compound	symmetry	functional	estimated band-gap energy [eV]
C₁₉H₁₅NO₃S	#2	ML-DFT-HSE06	3.47
Hg₅Zn₇S₁₂	#82	ML-DFT-HSE06	1.86
Te₂Se₂O₃	#4	ML-DFT-HSE06	1.92
Ba₃Be₄Si₄B₄O₂₁	#31	ML-G0W0 with spin-orbit coupling	9.33
Cs₃Ta₂NCl₁₀	#139	ML-DFT-HSE06	3.55
SrCaTiO₆	#160	ML-HSEsol	4.33
Ag₃Al(PO₄)₂	#12	ML-DFT-HSE06	3.31
La₃Sn₂O₇F₃	#4	ML-DD-r²SCANH with spin-orbit coupling	5.93
Pd₈Ag₂La	#216	ML-DFT-HSE06	0.00
Na2MnP5O15	P21/m	ML-DFT-HSE06	3.25
NaYBr₄	#10	ML-G0W0 with spin-orbit coupling	5.90
CdBeSe₂	#122	ML-HSEsol	2.80